Calculated results with some random noise added

wurtzite AlN, substitutional Ca on the Al sublattice next to a Zr_Al substitution by approximate HSE06 => binding energy with the Fermi level at the conduction band's bottom -0.71 eV
HfZrO4 (space group Pc), W at a site normally held by Hf next to an interstitial O atom, an ordered alloy by approximate HSE06 => binding energy (positive if they attract) (W_Hf(0) + O_i(-2) → W_Hf–O_i(-2)) -0.26 eV
2H-MoS2 (space group P63/mmc), V_Mo vacancy beside carbon substituting for sulfur by approximate HSE06 (remark: C_S–v_Mo can rearrange into a lower defect) => binding energy of the neutral pair 2.57 eV
α-Al2O3, Y substituting for Al in the first coordination shell of Y occupying one Al site by approximate HSE06 => binding energy with pair and constituents neutral 0.01 eV
β-Ga2O3, C replacing an O atom next to a H interstitial by approximate HSE06 => stabilization energy of the pair in C_O(-2) + H_i(+1) → C_O–H_i(-1) 2.54 eV
wurtzite GaN, substitutional As on the N site as a nearest neighbour of Ca on the Ga sublattice by approximate HSE06 (remark: As_N–Ca_Ga(+4) can rearrange into a lower defect; As_N–Ca_Ga(+4) may not be converged; As_N–Ca_Ga can rearrange into a lower defect; the host may rearrange around As_N–Ca_Ga(+4)) => binding energy of the pair in charge state +4 2.03 eV
zinc-blende GaAs, N_As-H_i complex by approximate HSE06 => pair binding energy for a Fermi level at the valence band's top 1.48 eV
rutile GeO2 (space group P42/mnm), complex of the As-on-Ge substitution and Sb substituting for Ge at nearest-neighbour separation by approximate HSE06 => energy lowering upon pairing, As_Ge(+1) + Sb_Ge(+1) → As_Ge–Sb_Ge(+2) -0.31 eV
4H-SiC, O at a site normally held by C in the first coordination shell of P on the Si sublattice by approximate HSE06 => energy gain upon O_C(0) + P_Si(+1) → O_C–P_Si(+1) 1.39 eV
baddeleyite-type HfO2, extra, interstitial H atom paired with an extra, interstitial N atom by approximate HSE06 (remark: H_i–N_i can rearrange into a lower defect; N_i can rearrange into a lower defect) => reaction energy gain for H_i(+1) + N_i(+3) → H_i–N_i(+4) -0.3 eV
wurtzite ZnO, Cu in place of one Zn atom next to N on the O site by approximate HSE06 (remark: the host may rearrange around N_O(+3)) => binding energy (Fermi level at the valence band's top) 0.91 eV
h-BN, C atom occupying a B site paired with a C atom occupying a N site by approximate HSE06 => binding energy for C_B(0) + C_N(-1) → C_B–C_N(-1) 1.02 eV
rutile SnO2 (space group P42/mnm), complex of Nb on the Sn site and a Zn_Sn substitution by approximate HSE06 => energy released by the reaction Nb_Sn(+1) + Zn_Sn(0) → Nb_Sn–Zn_Sn(+1) 0.86 eV
monoclinic ZrO2, Ti substituting for Zr directly beside one Sc atom in place of a host Zr atom by approximate HSE06 => fixed-charge binding energy for Sc_Zr(-1) + Ti_Zr(-1) → Sc_Zr–Ti_Zr(-2) 0.59 eV
fluorite CaF2, substitutional La on the Ca site immediately neighbouring a single O atom replacing F by approximate HSE06 => binding energy with pair and constituents neutral 5.45 eV
Si-I, Ge_Si-S_Si pair by approximate HSE06 => binding energy at E_F = the conduction band's bottom 0.12 eV